Neural-network predictions for materials that may not exist (not simulated directly).

Formula  Symmetry  Case  Functional  Remark  Ionization potential (IP) [eV]
orthorhombic CeSeCl(101) slab  #62  from the bulk band edges  ML-r²SCAN+rVV10  -  5.3
Ba2ZrTe4  Pbam  (110) surface, from the bulk band edges  ML-HSE06  -  3.6
hexagonal ScF3 (scandium fluoride)  #194  (10-10) surface, from the bulk band edges  ML-r2SCAN  -  10.5
Co2SiPN4  P21  (100) surface, from the bulk band edges  ML-r2SCAN  -  5.2
rhombohedral Sc3Ga5O12 (scandium gallium oxide)  #160  (10-14) surface, from the bulk band edges  ML-HSE06  -  7.6
monoclinic ordered CaSiSb0.5P1.5(10-1) slab  #5  from the bulk band edges  ML-r2SCAN  -  4.5
CsVF4·2H2O  C2/c  (11-1) surface, from the bulk band edges  ML-HSE06  -  5.7
orthorhombic Ce7Cu2O16 (cerium copper oxide)  #70  (010) surface, from the bulk band edges  ML-r²SCAN+U  -  5.8
monoclinic ordered Mg0.5Cd0.5O(001) slab  #12  from the bulk band edges  ML-HSE06  -  6.0
monoclinic Ga4SnO8 (gallium tin oxide)  #12  (010) surface, from the bulk band edges  ML-HSE06  -  8.0
orthorhombic BeSO4(100) slab  #62  from the bulk band edges  ML-HSE06  -  10.6
monoclinic Sr2TaN3 (strontium tantalum nitride)  #15  (001) surface, from the bulk band edges  ML-HSE06  -  4.9
orthorhombic CuCdAlS3 (copper cadmium aluminum sulfide)  #20  (110) surface, from the bulk band edges  ML-HSE06  -  6.1
zircon-type VHoO4(110) slab  -  from the bulk band edges  ML-HSE06  4f levels left out  9.0
monoclinic Pb2CuP2O8(100) slab  #12  from the bulk band edges  ML-HSE06  -  7.1
cubic ordered Ga0.75Al0.25Sb(210) slab  #215  from the bulk band edges  ML-r²SCAN+rVV10  -  4.6